Approximate values from a learned model for known or invented materials (not simulated directly)

ML-r2SCAN+rVV10 predicts that amorphous Al58Ga27Zn15 oxide (remark: a learned potential made the glass) has a formation energy of -2.66 eV/atom.